Estimates, from a fitted model

# ML-estimated formation enthalpy [eV atom⁻¹]; ML-estimated volume per atom [Å³/atom]; ML-estimated bulk modulus [GPa]; ML-estimated α_L [10⁻⁶/K]
Be2SnO4: -2.58 9.38 194 6.2
I4/mmm BaLiO: -1.97 24.3 25.9 27.4
V3Cu2Rh3SeO16: -1.51 11.98 94 7.1
P63/mmc TiY2: -0.04 27.2 52 9.8
Ta4ClO7F9: -2.92 14.82 59 11.9
C2/c I2O7: -0.15 14.37 28.5 27.5
aluminium monosulfide (AlS) (Fm-3m): -1.04 17.49 71 16.6
Cd4Sr: -0.24 25.6 41.1 22.7